Surrogate-model predictions

HfZrO4 (hafnium zirconium oxide) (space group Pc, no. 7), complex of barium incorporated on the zirconium sublattice and lanthanum incorporated on the hafnium sublattice, ordered alloy phase / ML-estimated HSE06 / binding energy (positive if they attract) (Ba_Zr(+1) + La_Hf(0) → Ba_Zr–La_Hf(+1)): 0.32 eV
C (space group Fd-3m, no. 227), complex of phosphorus on a lattice site and an interstitial chromium atom / ML-predicted HSE06 / binding energy (positive if they attract) (P_C(+1) + Cr_i(+2) → P_C–Cr_i(+3)): -1.82 eV
zinc-blende GaAs, complex of magnesium incorporated on the gallium sublattice and tantalum incorporated on the gallium sublattice / ML-estimated HSE06 / binding energy (positive if they attract) (Mg_Ga(-1) + Ta_Ga(0) → Mg_Ga–Ta_Ga(-1)): 0.07 eV
4H-SiC (space group P6_3mc, no. 186), complex of titanium incorporated on the silicon sublattice and an interstitial copper atom / ML-HSE06 / binding energy (positive if they attract) (between neutral defects): 0.92 eV
2H-MoS2 (space group P63/mmc), vacancy of Mo next to interstitial Ni / ML-predicted HSE06 / binding energy (positive if they attract) (between neutral defects): 2.18 eV
diamond cubic Si (space group Fd-3m), N on Si's site next to interstitial Na / ML-HSE06 / binding energy (positive if they attract) (N_Si(0) + Na_i(+1) → N_Si–Na_i(+1)): 0.31 eV
α-quartz SiO2, complex of beryllium incorporated on the silicon sublattice and calcium incorporated on the silicon sublattice / ML-predicted HSE06 / binding energy (positive if they attract) (Fermi level at the conduction band's bottom): -2.41 eV
wurtzite GaN (space group P6_3mc, no. 186), complex of oxygen incorporated on the nitrogen sublattice and an interstitial chromium atom / estimated HSE06 / binding energy (positive if they attract) (O_N(+1) + Cr_i(+1) → O_N–Cr_i(+2)): -0.51 eV
β-Si3N4, complex of niobium incorporated on the silicon sublattice and oxygen incorporated on the nitrogen sublattice / ML-estimated HSE06 / binding energy (positive if they attract) (Nb_Si(+1) + O_N(+1) → Nb_Si–O_N(+2)): -0.39 eV
monoclinic Ga2O3, complex of sodium incorporated on the gallium sublattice and tellurium incorporated on the oxygen sublattice / ML-HSE06 / binding energy (positive if they attract) (between neutral defects): 3.12 eV
monoclinic HfO2 (space group P2_1/c, no. 14), complex of arsenic incorporated on the oxygen sublattice and nitrogen incorporated on the oxygen sublattice / ML-predicted HSE06 / binding energy (positive if they attract) (between neutral defects): 2.22 eV
Si2N2O (space group Cmc21), interstitial Cu next to interstitial H / surrogate HSE06 / binding energy (positive if they attract) (Fermi level at the conduction band's bottom): -0.23 eV
bixbyite In2O3 (space group Ia-3), Sr on In's site next to a vacancy of O / estimated HSE06 / binding energy (positive if they attract) (Fermi level at the host's own trapped hole's level): 0.33 eV
monoclinic ZrO2 (space group P2_1/c, no. 14), complex of lanthanum incorporated on the zirconium sublattice and an interstitial sodium atom / ML-HSE06 / binding energy (positive if they attract) (Fermi level at the conduction band's bottom): 0.19 eV
2H-WS2 (space group P6_3/mmc, no. 194), complex of carbon incorporated on the tungsten sublattice and gallium incorporated on the tungsten sublattice / surrogate HSE06 / binding energy (positive if they attract) (C_W(-1) + Ga_W(-1) → C_W–Ga_W(-2)): 0.33 eV
zinc-blende CdTe (space group F-43m), interstitial F next to interstitial Ni / surrogate HSE06 / binding energy (positive if they attract) (F_i(-1) + Ni_i(+2) → F_i–Ni_i(+1)): 0.78 eV
wurtzite AlN (space group P63mc), Ge on Al's site next to Mo on Al's site / surrogate HSE06 / binding energy (positive if they attract) (Ge_Al(-1) + Mo_Al(-1) → Ge_Al–Mo_Al(-2)): 0.52 eV
C-type Sc2O3, complex of bromine incorporated on the oxygen sublattice and chlorine incorporated on the oxygen sublattice / ML-predicted HSE06 / binding energy (positive if they attract) (Fermi level at the conduction band's bottom): 0.39 eV
corundum (Al2O3), complex of iodine incorporated on the oxygen sublattice and an interstitial chlorine atom / surrogate HSE06 / binding energy (positive if they attract) (I_O(-1) + Cl_i(-1) → I_O–Cl_i(-2)): 0.62 eV
Ge-I, complex of phosphorus on a lattice site and sulfur on a lattice site / ML-HSE06 / binding energy (positive if they attract) (Fermi level at the valence band's top): 0.17 eV
ZB InP, complex of niobium incorporated on the indium sublattice and an interstitial carbon atom / estimated HSE06 / binding energy (positive if they attract) (Fermi level at the conduction band's bottom): 1.03 eV
BN (space group F-43m), Be on B's site next to interstitial Ni / estimated HSE06 / binding energy (positive if they attract) (Be_B(-1) + Ni_i(0) → Be_B–Ni_i(-1)): 0.5 eV
wurtzite ZnO (space group P6_3mc, no. 186), complex of carbon incorporated on the zinc sublattice and an interstitial lithium atom / ML-HSE06 / binding energy (positive if they attract) (C_Zn(0) + Li_i(+1) → C_Zn–Li_i(+1)): 0.87 eV
zircon (ZrSiO4), complex of beryllium incorporated on the silicon sublattice and phosphorus incorporated on the silicon sublattice / estimated HSE06 / binding energy (positive if they attract) (Fermi level at the valence band's top): -0.03 eV